Formula; Space group; Functional; Phonon-limited resistivity at 300 K [μΩ cm]
Li₃Pb; Fm-3m, No. 225; ML-r2SCAN; 18.4
Ca₂InPt₅Au₂; I4/mmm, No. 139; ML-PBEsol; 15.1
AgTe₂; Pa-3, No. 205; ML-r2SCAN; 73
Lu₅In₃O; I4/mcm, No. 140; ML-r2SCAN; 58
Y₄Pd₃Pt; Pm, No. 6; ML-r2SCAN; 25.3
TiAu₃; C2/m, No. 12; ML-PBEsol; 33.0
SrPtGe₃; I4mm, No. 107; ML-r2SCAN; 21.2
Y₈SiTe₄Se₃; R-3m, No. 166; ML-r2SCAN; 45.9
CaRh6In5; Cmmm; ML-r2SCAN; 7.5
Sc3In2TePd6; P-62m; ML-r2SCAN; 43.2
Mg₂MnPt₃; Cmmm, No. 65; ML-r2SCAN; 8.1
CaAuPt2; Cmcm; ML-r2SCAN; 15.6
Ti₅Ge₃; P6₃/mcm, No. 193; ML-r2SCAN; 55
Ra₄Zr₃Mn₆N₅; F-43m, No. 216; ML-PBEsol + spin-orbit coupling; 145
LaMgAg₄; F-43m, No. 216; ML-r2SCAN; 30.7
La3YCu2Sn5Rh5; P4mm; ML-r2SCAN; 49
Zn₃In₄; P6/mmm, No. 191; ML-r2SCAN; 13.2
Sc₃Mg₃Ca; Fd-3m, No. 227; ML-r2SCAN; 75
Ta₂PdAl₃; P6₃/mmc, No. 194; ML-r2SCAN; 24.6
Sc₆MnN₇; R-3m, No. 166; ML-r2SCAN; 62
Mo₂Ir₂RuW; Pmn2₁, No. 31; ML-r2SCAN; 17.9
Y₅P₄Se; P4/mmm, No. 123; ML-r2SCAN; 19.1
LaNi₉Zn₂; P-62m, No. 189; ML-r2SCAN; 22.5
Ba₈LuTiRu₄O₂₄; Fm-3m, No. 225; ML-PBEsol; 130